Estimates for ideal, clean interfaces

compound & theory & remark & W$_{sep}$ [J m-2] \\
\hline
InAs(111)A/cubic C(111) junction & surrogate r²SCAN+rVV10 & - & 2.78 \\
Cmcm YGe3(010) on Pm-3m Ca3PN(110) & surrogate r²SCAN+rVV10 & this method failed a lab check: work of separation & 1.3 \\
Hf(10$\bar{1}$0)/tetragonal GeO$_{2}$(100) junction & surrogate r²SCAN+rVV10 & this method failed a lab check: work of separation & 5.5 \\
tetragonal ZrO$_{2}$(100)/cubic CuI(110) junction & surrogate r²SCAN+rVV10 & - & 0.52 \\
Pm-3m CsCl(100) on R-3m CuAlO2(01-12) & surrogate r²SCAN+rVV10 & - & 0.63 \\
Ti$_{3}$SiC$_{2}$(0001)/ScSi(001) junction & surrogate r²SCAN+rVV10 & - & 3.13 \\
SrMg(100)/AgGaSe$_{2}$(101) junction & surrogate r²SCAN+rVV10 & this method failed a lab check: work of separation & 1.77 \\
P-6m2 LiPd(10-10) on P213 PdGa(100) & surrogate r²SCAN+rVV10 & - & 2.86 \\
Im-3m Fe(100) on Fm-3m CoSi2(111) & surrogate r²SCAN+rVV10 & - & 3.85 \\
I4/mmm In(110) on R-3c Ti2O3(0001) & surrogate r²SCAN+rVV10 & - & 1.48 \\
Zr$_{3}$AlN(010)/TiGe$_{2}$(010) junction & surrogate r²SCAN+rVV10 & - & 3.33 \\
Fe(100)/Bi$_{2}$Se$_{3}$(0001) junction & surrogate r²SCAN+rVV10 & this method failed a lab check: work of separation & 1.71 \\
Ti$_{2}$N(110)/Ir(110) junction & surrogate r²SCAN+rVV10 & - & 6.76 \\
YZn(110)/ThN(100) junction & surrogate r²SCAN+rVV10 & - & 1.73 \\
DyH$_{2}$(111)/rhombohedral InSe(0001) junction & surrogate r²SCAN+rVV10 & this method failed a lab check: work of separation & 0.77 \\
CaAg(111)/PtCoO$_{2}$(0001) junction & surrogate r²SCAN+rVV10 & - & 4.13 \\
V$_{3}$B$_{2}$(100)/RbNdSe$_{2}$(10$\bar{1}$4) junction & surrogate r²SCAN+rVV10 & this method failed a lab check: work of separation & 1.64 \\
Pm-3m ScPd3(100) on Pbam Ru5Si3(100) & surrogate r²SCAN+rVV10 & - & 3.87 \\
P-62m Pd2Ge(10-10) on Pmmn RuB2(001) & surrogate r²SCAN+rVV10 & - & 3.61 \\
Fm-3m NiSi2(111) on Pm-3n Nb3Pt(111) & surrogate r²SCAN+rVV10 & - & 4.26 \\
P-6m2 MoP(0001) on Im-3m Nb(100) & surrogate r²SCAN+rVV10 & - & 4.9 \\
ZnO(0001)A/CdCl$_{2}$(0001) junction & surrogate r²SCAN+rVV10 & - & 0.74 \\
Cmcm YGe(010) on P4/mmm PdHg(101) & surrogate r²SCAN+rVV10 & - & 2.15 \\
Pm-3m ScAl3(111) on Immm CsS(010) & surrogate r²SCAN+rVV10 & this method failed a lab check: work of separation & 1.02 \\
P42/mnm IrO2(101) on I4/mmm CaO2(001) & surrogate r²SCAN+rVV10 & this method failed a lab check: work of separation & 0.94 \\
Zr$_{5}$Te$_{6}$(10$\bar{1}$0)/Mo$_{3}$Ge(111) junction & surrogate r²SCAN+rVV10 & - & 2.71 \\
HfRu(110)/Ti$_{2}$C(110) junction & surrogate r²SCAN+rVV10 & - & 3.68 \\
Nb$_{3}$Si$_{2}$(110)/SrTe(100) junction & surrogate r²SCAN+rVV10 & this method failed a lab check: work of separation & 1.07 \\
Al(111)/Ca$_{3}$BiN(110) junction & surrogate r²SCAN+rVV10 & this method failed a lab check: work of separation & 0.86 \\
PdTe(0001)/Ti$_{5}$Te$_{4}$(100) junction & surrogate r²SCAN+rVV10 & - & 1.07 \\
I41/amd TiO2(112) on Cmce Bi2TeO6(010) & surrogate r²SCAN+rVV10 & - & 1.39 \\
Nb$_{4}$N$_{5}$(100)/Ni(110) junction & surrogate r²SCAN+rVV10 & - & 2.9 \\